Machine-learning estimates, not calculations

We ran estimated r2SCAN+rVV10 on a film of Mo(110) (Im-3m) on CaS(100) (Fm-3m) (remark: this method failed a lab check: work of separation) and found that its ideal work of separation (W_sep) is 1.35 J/m^2.
When a film of LiCl(100) (Fm-3m) on BiGaO3(001) (Pcca) is calculated with estimated r2SCAN+rVV10, the ideal work of separation (W_sep) is 0.47 J/m^2.
We ran estimated r2SCAN+rVV10 on Cmcm YSi(001) on Fd-3m Ge(110) (remark: this method failed a lab check: work of separation) and found that its ideal work of separation (W_sep) is 1.73 J/m^2.
We ran estimated r2SCAN+rVV10 on Fm-3m Cu(100) on I4/mmm Hf3Te2(001) and found that its ideal work of separation (W_sep) is 1.06 J/m^2.
When a film of Mo2C(010) (Pbcn) on Ti5Al2C3(0001) (R-3m) is calculated with estimated r2SCAN+rVV10, the ideal work of separation (W_sep) is 4.72 J/m^2.
We ran estimated r2SCAN+rVV10 on a film of Au(111) (Fm-3m) on Nb6C5(110) (C2/m) and found that its ideal work of separation (W_sep) is 2.75 J/m^2.
We ran estimated r2SCAN+rVV10 on Fm-3m Ni(111) on F-43m InP(111)A (remark: this method failed a lab check: work of separation) and found that its ideal work of separation (W_sep) is 2.61 J/m^2.
We ran estimated r2SCAN+rVV10 on MnP-type NiGe(111) covered by Fe(110) (remark: this method has passed no lab check, and failed one on pairs that react) and found that its separation work is 3.42 J/m^2.